Estimated by a model fitted to DFT

β-Si3N4 (space group P63/m), vacancy of N next to interstitial Fe; surrogate DFT-HSE06 (remark: shallow levels aren't counted); (+2/+3) charge transition level above the VBM: 0.04 eV
monoclinic HfO$_2$ (space group P2$_1$/c), $\mathrm{Cu_{Hf}}$-$\mathrm{Sn_{Hf}}$ pair; ML-predicted DFT-HSE06 (remark: shallow levels aren't counted); (-5/-3) charge transition level above the VBM: 4.99 eV
rhombohedral LaAlO3 (space group R-3c), Ca on La's site next to Hf on Al's site; ML-estimated DFT-HSE06 (remark: shallow levels aren't counted); (0/+1) charge transition level above the VBM: 0.12 eV
h-BN (space group P63/mmc), N on B's site next to Zn on B's site; ML-DFT-HSE06 (remark: shallow levels aren't counted); (-1/0) charge transition level above the VBM: 3.26 eV